Surrogate-model predictions

1. NaHoS2(0001) [R-3m] covered by ruthenium(0001) [P63/mmc]: estimated r²SCAN+rVV10 (remark: this method failed a lab check: work of separation) work of separation W_sep 0.53 J/m^2